Estimates only: a machine-learned model predicted what each named method would give, and no value below is a calculation or measurement. Some random noise has been added.

Evaluating the minimum segregation energy (interface minus semiconductor interior, at the most favourable site) for N substituting for Si sitting between the YIn film and the Si(111) surface (remark: an idealized interface) with ML-estimated r2SCAN gives -1.5 eV.
The segregation energy per atom (most stable interface position minus a position inside the semiconductor) that ML-estimated r2SCAN assigns to Ga on a host lattice site at the boundary between Ge(111) and a film of V3Rh (remark: an idealized interface) is about -0.8 eV.
ML-estimated r2SCAN puts the bulk-to-interface segregation energy for S at an interstitial site at the SiGe(110) face beneath a layer of Hf5Ge3 (Mn5Si3 type) (remark: an idealized interface) at about -2.47 eV.
We report the ML-estimated r2SCAN interfacial dopant segregation energy for Bi at a site normally held by Si placed at the Ir2Si-on-Si(111) interface (remark: an idealized interface) as -1.0 eV.
Within ML-estimated r2SCAN, the dopant segregation energy (best interface site relative to the semiconductor interior, negative if the interface is preferred) for a single Ti interstitial at the buried interface of Ti2Cu3-covered Si(110) (remark: an idealized interface) comes to -1.7 eV.
For Al substituting for Si at the junction of Mg and SiGe(001) (remark: an idealized interface), the dopant segregation energy expected from ML-estimated r2SCAN is -1.4 eV.
The value we adopt for the ML-estimated r2SCAN best-site segregation energy (interface minus semiconductor interior) of an interstitial Zr atom at the SiGe(001) face beneath a layer of Y2Au (remark: an idealized interface) is -1.6 eV.
System: the amorphous Sc0.9Hf0.1O1.55/Si(001) interface with the Hf interstitial (remark: an idealized interface; a learned potential made the glass); functional: ML-estimated r2SCAN; interface segregation energy (lowest-energy interface site minus semiconductor bulk site): about -2.04 eV.
We report the ML-estimated r2SCAN segregation energy (minimum dopant energy over interface sites minus its energy within the semiconductor) for an interface between GdSi (FeB type) and SiGe(110) containing N at an interstitial site (remark: an idealized interface) as about -4.24 eV.
Method: ML-estimated r2SCAN; property: solute segregation energy (energy with the dopant at its preferred interface site less that with it in the semiconductor); structure: the Fe_i defect at the buried interface of LaGe-covered Si(001) (remark: an idealized interface); value: -1.5 eV.
What does ML-estimated r2SCAN give for the segregation energy per dopant atom of a substitutional Zn atom at the interface of Si(110) with an overlayer of TiIr (remark: an idealized interface)? about -1.7 eV.
Here the best-site segregation energy for one Hf atom in an interstitial position at the interface of Nb3Pt on Si(110) (remark: an idealized interface) is given by ML-estimated r2SCAN as -2.4 eV.
For an extra Au atom between lattice sites at the interface that Ge(001) forms with Mo3Ge (A15) (remark: an idealized interface), ML-estimated r2SCAN gives the interface segregation energy as -3.0 eV.
Property: interface segregation energy (referenced to the dopant inside the semiconductor, negative if the best interface site attracts it); system: the VN (rock salt)/Si(110) heterointerface hosting an interstitial Sc atom (remark: an idealized interface); ML-estimated r2SCAN value: -1.1 eV.
We report the ML-estimated r2SCAN segregation energy (minimum dopant energy over interface sites minus its energy within the semiconductor) for an extra Sc atom between lattice sites at the boundary between Ge(001) and a film of Ca5Ge3 (remark: an idealized interface) as -1.16 eV.
Result for the Sb_Si substitutional defect where CaGe2 meets Si(111) (remark: an idealized interface), ML-estimated r2SCAN level, best-site segregation energy (interface minus semiconductor interior): -0.98 eV.
Using ML-estimated r2SCAN, we find that the dopant segregation energy (positive if the dopant prefers the semiconductor interior to every interface site) for the Sc5Si3 (Mn5Si3 type)/SiGe(001) interface with a single N interstitial (remark: an idealized interface) is -2.55 eV.
